Crystal	Symmetry	Method	Remark	Result
Sc5Y10TlK14S30	C2	ML-r2SCANh	-	predicted Eg 2.73 eV
a-B13C80H7 (at.%, 2.801 g/cc)	-	ML-r2SCAN+rVV10	a learned potential made the glass	Young's modulus 532 GPa
Bi2Ag2AlCa4SbTe5	Pmn21	ML-DFT-r2SCAN	-	εs 20.4
ZnNa2GeO4	Pc	ML-DFT-HSE06	without LO-TO splitting	highest-frequency Γ mode without LO–TO splitting 772 1/cm